Please note that all values here are machine-learned estimates of the indicated method's results, not actual calculations or measurements. Some random noise has been added.

The ML-estimated r2SCAN functional places the best-site segregation energy for Se substituting for Ge at the Ge(110) face beneath a layer of ScSi (CrB type) (remark: an idealized interface) at -2.4 eV.
The segregation energy (best interface site versus semiconductor bulk, negative values favour pile-up) that ML-estimated r2SCAN assigns to the Cl_i defect at the boundary between SiGe(110) and a film of VGe2 (CrSi2 type) (remark: an idealized interface) is -2.2 eV.
The interfacial dopant segregation energy that ML-estimated r2SCAN assigns to C on the Si sublattice at the interface of Pd on SiGe(110) (remark: an idealized interface) is -0.6 eV.
Next is interstitial Al at the buried interface of V5Si3-covered Ge(001) (remark: an idealized interface), where ML-estimated r2SCAN puts the minimum segregation energy (interface minus semiconductor interior, at the most favourable site) at about -2.7 eV.
What does ML-estimated r2SCAN give for the interfacial dopant segregation energy of Se on a host lattice site at the plane of contact between Gd3Si5 (AlB2 type with ordered vacancies) and Ge(111) (remark: an idealized interface)? -2.8 eV.
Within the ML-estimated r2SCAN approximation, the interfacial dopant segregation energy for an interstitial Al atom at the junction of amorphous ErLaO3 and Si(001) (remark: an idealized interface; a learned potential made the glass) takes the value -2.9 eV.
